compound; space group; theory; remark; result
BaMgAuSn₂(100) slab; I-4m2; ML-r2SCAN meta-GGA; -; electron work function 3.67 eV
tetragonal NbP(103) with a tetragonal TiAl₃(101) overlayer; -; ML-r2SCAN+rVV10; this method failed a lab check; W_sep 3.04 J/m2